Machine-learning estimates, not calculations

We ran estimated r²SCAN+rVV10 on TbMg(110) [Pm-3m] on yttrium dihydride (111) [Fm-3m] and found that its ideal work of separation is 1.45 J/m².